Estimates for ideal, clean interfaces

Fm-3m Ir(110) on C2/m Pt3Si(11-1) by ML-predicted r2SCAN+rVV10 → ideal work of separation (W_sep) 4.26 J m-2
silver (100) [Fm-3m] on a KErS2 (0001) [R-3m] substrate by ML-predicted r2SCAN+rVV10 (remark: this method failed a lab check: work of separation) → ideal work of separation (W_sep) 0.31 J m-2
tungsten (110)/Y-terminated yttrium diboride (0001) stack by ML-predicted r2SCAN+rVV10 (remark: this method has passed no lab check, and failed one on pairs that react) → separation work 3.33 J m-2
P4/mbm YB4(100) on P6322 Ni3N(11-21) by ML-predicted r2SCAN+rVV10 → ideal work of separation (W_sep) 2.94 J m-2
P4/nmm PaAs2(001) on I-4 ZnGa2Te4(001) by ML-predicted r2SCAN+rVV10 (remark: this method failed a lab check: work of separation) → ideal work of separation (W_sep) 0.74 J m-2
ytterbium (111) [Fm-3m] on a Zr5Si3 (10-10) [P6_3/mcm] substrate by ML-predicted r2SCAN+rVV10 → ideal work of separation (W_sep) 2.22 J m-2
yttrium phosphide (100) [Fm-3m] on a hafnium tritelluride (001) [P2_1/m] substrate by ML-predicted r2SCAN+rVV10 → ideal work of separation (W_sep) 0.77 J m-2
I-4 BAsO4(100) on P42/mmc PtS(110) by ML-predicted r2SCAN+rVV10 → ideal work of separation (W_sep) 0.43 J m-2
Pm-3m TaIr3(111) on Fm-3m BaO(100) by ML-predicted r2SCAN+rVV10 (remark: this method failed a lab check: work of separation) → ideal work of separation (W_sep) 1.33 J m-2
Fm-3m Pd(100) on P4/nmm CaHCl(001) by ML-predicted r2SCAN+rVV10 (remark: this method failed a lab check: work of separation) → ideal work of separation (W_sep) 0.68 J m-2
Fm-3m ZrN(100) on Fm-3m InTe(110) by ML-predicted r2SCAN+rVV10 → ideal work of separation (W_sep) 1.34 J m-2
C2/c BiO2(100) on F-43m SiGe(110) by ML-predicted r2SCAN+rVV10 → ideal work of separation (W_sep) 1.86 J m-2
Pa-3 PdSb2(111) on Pm-3m HoTl(111) by ML-predicted r2SCAN+rVV10 → ideal work of separation (W_sep) 2.71 J m-2
chromium (100) [Im-3m] on a barium indate (100) [Ima2] substrate by ML-predicted r2SCAN+rVV10 (remark: this method failed a lab check: work of separation) → ideal work of separation (W_sep) 3.52 J m-2
Pm-3m ZrIr3(100) on P-3m1 La2O3(0001) by ML-predicted r2SCAN+rVV10 (remark: this method failed a lab check: work of separation) → ideal work of separation (W_sep) 1.69 J m-2
lithium (110)/yttrium oxyfluoride (0001) stack by ML-predicted r2SCAN+rVV10 (remark: this method failed a lab check: a work of adhesion's change between two substrates) → separation work 0.69 J m-2
NdZn (111) [Pm-3m] on a carbon (111) [Fd-3m] substrate by ML-predicted r2SCAN+rVV10 (remark: this method failed a lab check: work of separation) → ideal work of separation (W_sep) 3.81 J m-2
Bi3Se4 (0001) [R-3m] on a bismuth (01-12) [R-3m] substrate by ML-predicted r2SCAN+rVV10 → ideal work of separation (W_sep) 0.28 J m-2
LiPb (10-11) [R-3m] on a Ti3Se4 (11-20) [P6_3/m] substrate by ML-predicted r2SCAN+rVV10 → ideal work of separation (W_sep) 0.78 J m-2
P63/mmc ZrNi3(10-10) on Ccce AuSn4(001) by ML-predicted r2SCAN+rVV10 → ideal work of separation (W_sep) 2.85 J m-2
zirconium ditelluride (0001) [P-3m1] on a zirconium (0001) [P6_3/mmc] substrate by ML-predicted r2SCAN+rVV10 → ideal work of separation (W_sep) 1.9 J m-2
Ca4P2O (001) [I4/mmm] on a silver indium telluride (001) [I-42d] substrate by ML-predicted r2SCAN+rVV10 → ideal work of separation (W_sep) 1.13 J m-2
diplatinum silicide (112) [I4/mmm] on a neodymium monoselenide (100) [Fm-3m] substrate by ML-predicted r2SCAN+rVV10 → ideal work of separation (W_sep) 2.09 J m-2
indium antimonide (100) [F-43m] on a copper aluminum oxide (11-20) [R-3m] substrate by ML-predicted r2SCAN+rVV10 → ideal work of separation (W_sep) 0.72 J m-2
copper germanide (100) [Pmmn] on a strontium cyanamide (11-20) [R-3m] substrate by ML-predicted r2SCAN+rVV10 (remark: this method failed a lab check: work of separation) → ideal work of separation (W_sep) 0.77 J m-2
Ta2AlC (0001) [P6_3/mmc] on a Hf5Ge3 (10-10) [P6_3/mcm] substrate by ML-predicted r2SCAN+rVV10 → ideal work of separation (W_sep) 4.79 J m-2
ruthenium aluminide (110) [Pm-3m] on a germanium selenide (100) [Pnma] substrate by ML-predicted r2SCAN+rVV10 (remark: this method failed a lab check: work of separation) → ideal work of separation (W_sep) 1.77 J m-2
Fm-3m PrH2(111) on Fm-3m PaN(111) by ML-predicted r2SCAN+rVV10 → ideal work of separation (W_sep) 2.08 J m-2
copper(II) sulfide (0001) [P6_3/mmc] on an YCo5 (0001) [P6/mmm] substrate by ML-predicted r2SCAN+rVV10 → ideal work of separation (W_sep) 3.07 J m-2
LiTa3O8 (110) [C2/c] on a silica (001) [P4_12_12] substrate by ML-predicted r2SCAN+rVV10 → ideal work of separation (W_sep) 1.93 J m-2
palladium (110) [Fm-3m] on a Ca2ZnN2 (001) [I4/mmm] substrate by ML-predicted r2SCAN+rVV10 (remark: this method failed a lab check: work of separation) → ideal work of separation (W_sep) 1.79 J m-2
titanium diselenide (0001) [P-3m1] on a dititanium nitride (110) [P4_2/mnm] substrate by ML-predicted r2SCAN+rVV10 → ideal work of separation (W_sep) 2.84 J m-2